Estimates for ideal, clean interfaces

According to ML-estimated r2SCAN+rVV10, hexagonal ruthenium(0001) grown on rhombohedral boron(11-20) (remark: this method failed a lab check: work of separation) has a work of separation (WoS) of 3.74 J m⁻².
At the ML-estimated r2SCAN+rVV10 level, the interface between zirconium(0001) and bismuth oxide (010) (bismite structure) (remark: this method failed a lab check: a work of adhesion's change between two substrates) shows an interfacial cleavage energy of 3.55 J m⁻².
According to ML-estimated r2SCAN+rVV10, tetragonal Zr₂Ni(101) grown on cubic YIr₂(110) has a work of separation (WoS) of 4.8 J m⁻².
According to ML-estimated r2SCAN+rVV10, tetragonal ditungsten boride (211) grown on cubic scandium antimonide (100) has a work of separation (WoS) of 2.64 J m⁻².
At the ML-estimated r2SCAN+rVV10 level, cubic lanthanum tristannide (110) grown on cubic indium phosphide (110) (remark: this method failed a lab check: work of separation) shows a work of separation (WoS) of 1.05 J m⁻².
According to ML-estimated r2SCAN+rVV10, antifluorite dirhodium phosphide (110) grown on rhombohedral Ba₂PCl(10-14) (remark: this method failed a lab check: work of separation) has a work of separation (WoS) of 1.33 J m⁻².
At the ML-estimated r2SCAN+rVV10 level, Pm-3m LaPd3(110) on I-42d CuInTe2(110) (remark: this method failed a lab check: work of separation) shows a work of separation (WoS) of 1.98 J m⁻².
At the ML-estimated r2SCAN+rVV10 level, tetragonal iron platinum (001) grown on hexagonal niobium diboride (0001) shows a work of separation (WoS) of 5.92 J m⁻².
At the ML-estimated r2SCAN+rVV10 level, cubic ScPt₃(111) grown on rhombohedral Sr₃P₂O₈(0001) (remark: this method failed a lab check: work of separation) shows a work of separation (WoS) of 1.23 J m⁻².
At the ML-estimated r2SCAN+rVV10 level, cubic lead sulfide (110) grown on hexagonal lithium peroxide (11-20) shows a work of separation (WoS) of 0.76 J m⁻².
According to ML-estimated r2SCAN+rVV10, P42/nmc Nb4O5(100) on P-43m Cu3VSe4(110) (remark: this method failed a lab check: work of separation) has a work of separation (WoS) of 1.59 J m⁻².
According to ML-estimated r2SCAN+rVV10, hexagonal niobium disilicide (10-10) grown on orthorhombic Nb₃B₄(001) has a work of separation (WoS) of 4.14 J m⁻².